# Surrogate-model predictions for known or invented materials (not first-principles results)

Q: What does ML-r²SCAN give for Zn$_5$As$_2$Se$_4$O$_{18}$ (I4/mmm, no. 139)?
A: The ε(0) is 9.6.

Task: estimate the ML-r2SCAN and r2SCAN+rVV10 result for Zr(CO3)2 (C2/c).
Answer: ε(0) 8.8

Q: What does ML-r²SCAN give for the bismuth molybdenum tungsten oxide Bi$_2$Mo$_2$W$_2$O$_{15}$ (P$\bar{1}$, no. 2)?
A: The ε(0) is 28.0.

Task: estimate the ML-r²SCAN result for La3V2In5H2O18 (Pmmm).
Answer: ε(0) 18.0

Q: What does ML-r2SCAN+U and PBEsol+U give for iron orthosilicate (I4$_1$/a, no. 88)?
A: The ε(0) is 11.2.

Task: estimate the ML-r2SCANh result for Y$_3$Lu$_9$ScIn$_3$O$_{24}$ (R3, no. 146).
Answer: ε(0) 13.1

Q: What does ML-r2SCANh give for SrZnOTe (Cmcm, no. 63)?
A: The ε(0) is 14.7.

Q: What does ML-HSE give for Gd3InO6 (Ia-3)?
A: The ε(0) is 13.2.

Task: estimate the ML-r²SCAN result for ErBi2O4Br (P4/mmm).
Answer: ε(0) 23.3

Task: estimate the ML-r²SCAN result for Ag2HgGeS4 (Pmn21).
Answer: ε(0) 12.8

Q: What does ML-r²SCAN give for ordered Na$_{2.5}$Li$_{4.5}$Zn$_3$PO$_2$F$_{14}$ (Pmma, no. 51)?
A: The ε(0) is 8.1.

Task: estimate the ML-r2SCAN and r2SCAN+rVV10 result for Hg$_2$NiSe$_2$S (Cmc2$_1$, no. 36).
Answer: ε(0) 20.7